Machine-learning estimates, not calculations

{"formula": "cubic CsH(100) covered by cubic HfB12(111)", "xc": "ML-estimated r2SCAN+rVV10", "remark": "this method failed a lab check: work of separation", "work of separation [J/m²]": 0.6}